Compound & Space group & Case & Theory & Remark & Result \\
\hline
strontium copper telluride Sr3CuTe4 & P-43m, #215 & interstitial Sr & ML-r2SCAN+rVV10 with HSE06 band edges & further charges may be stable & trap level E_t − E_v (+/0) 0.90 eV \\
cesium rubidium silver bromide Cs2Rb3AgBr6 & C2/m, #12 & - & ML-HSE06 & - & predicted bandgap 4.44 eV \\
cesium rubidium calcium fluoride Cs2RbCa2F7 & I4/mmm, #139 & - & ML-r2SCAN+rVV10 & - & predicted bandgap 7.08 eV \\
B4 Ge1 Hf3 & P-6m2, #187 & Ge–Hf exchange defect, charge: 0 & ML-r2SCAN & - & formation energy of a close antisite pair 5.96 eV \\
Mn2PtO6 & P42/mnm & - & ML-r2SCAN, quasi-harmonic to first order & - & mean linear thermal expansion coefficient at 300 K from r2SCAN 4.3 ppm/K \\
LaCu2 on GaN(10-10) & - & - & ML-r2SCAN with HSE06 band edges & this method failed a lab check & n-SBH 1.04 eV \\
thorium tin selenide ThSn8Se18 & R-3m, #166 & - & ML-r2SCAN+rVV10 & - & G-modulus 17.1 GPa \\
Cd5 S4 Se8 Zn7 & P3121, #152 & - & ML-r2SCAN+rVV10 & - & bulk elastic modulus 62 GPa \\
SiAs4Se8 & F-43m & Se on As's site & ML-DD-RSH-CAM & further charges may be stable & trap level E_t − E_v (+/0) 0.67 eV \\
B3 H5 K1 O4 & P21/c, #14 & (001) surface & ML-r2SCAN+rVV10 & - & ionization potential (IP) 6.40 eV \\
As1 Ba4 Na1 O2 Rb1 Sb1 & Pmma, #51 & - & ML-HSE06 & - & predicted bandgap 1.16 eV \\
ZnZr in contact with amorphous SiO2 & - & - & ML-r2SCAN & a learned potential made the glass & unrelaxed W_sep 1.27 J m-2 \\
Sr2GeO4 (strontium orthogermanate) & Pna21, #33 & - & ML-r2SCAN & - & predicted bandgap 4.53 eV \\
Ti2FeCo2IrAl2 & P-4m2 & - & ML-r2SCAN & - & plasma frequency ω_p 3.15 eV \\
C2H5AgN2O5 (glycine silver nitrate) & P21, #4 & (101) surface, from the bulk band edges & ML-r2SCAN+rVV10 & - & ionization potential (IP) 5.83 eV \\
trigonal SiO2(01-11) grown on SiO2(001) (I-42d) & - & - & ML-r2SCAN+rVV10 with HSE06 band edges & - & ΔE_v (film relative to the substrate) 0.42 eV \\
amorphous In48Al22Sn17Zn13 oxide & - & - & ML-r2SCAN+rVV10 & a learned potential made the glass & density 6.01 g/cm³ \\
C24H28B2N16O2Sr & P-1, #2 & - & ML-r2SCAN+rVV10 & - & hole eff. mass 15.5 m_0 \\
non-crystalline SiO₂-WO₃ (molar ratio 91:9) & - & - & ML-r2SCAN with HSE06's shift & a learned potential made the glass; this method failed a lab check & predicted Tauc optical gap 5.34 eV \\
Cl1 Cs3 O1 & Pnma, #62 & - & ML-GW (G0W0 from r2SCAN) & - & predicted bandgap 3.21 eV \\
Y2AgZn2 & C2/m & (100) surface & an ML model of the study of adsorption in HSE06 (starting from r2SCAN's structures) & - & H adsorption energy (HSE06) -0.72 eV \\
titanium chromium phosphide Ti2Cr3P & P63/mmc, #194 & - & ML-r2SCAN & - & bulk elastic modulus 212 GPa \\
amorphous Ca0.8Si0.2O1.2–GaN interface & - & - & ML-r2SCAN with hybrid band edges & a learned potential made the glass; this method failed a lab check & electron barrier height 1.74 eV \\
Au5CuSi & Cmcm & - & ML-r2SCAN & - & bulk elastic modulus 136 GPa \\
ZnGeAs2(101)/PbZrO3(001) stack & - & - & ML-r2SCAN+rVV10 & this method failed a lab check & work of interfacial separation 0.77 J m-2 \\
1L SnS/Ti(10-11) interface & - & - & ML-r2SCAN+rVV10 & - & unrelaxed work of adhesion 4.85 J m-2 \\
Cl1 O8 Si2 Y3 & Pnma, #62 & (110) surface, from the bulk band edges & ML-r2SCAN & - & ionization potential (IP) 7.75 eV \\
La in Ni at 800 K & - & - & ML-r2SCAN & - & Gibbs free energy of grain boundary segregation -2.19 eV \\
magnesium barium nitride Mg2BaN2 & I4/mmm, #139 & - & ML-HSE06 & - & predicted bandgap 1.71 eV \\
Ge2Se3 & P21/c & - & ML-r2SCAN+rVV10 & - & predicted bandgap 1.48 eV \\
Ag2 Ca1 Co3 In1 La2 & C222, #21 & - & ML-r2SCAN & - & bulk elastic modulus 65 GPa \\
Zr-Fe-Ni compound ZrFeNi & Imma, #74 & (301) surface & ML-r2SCAN & - & surface formation energy 2.28 J m-2 \\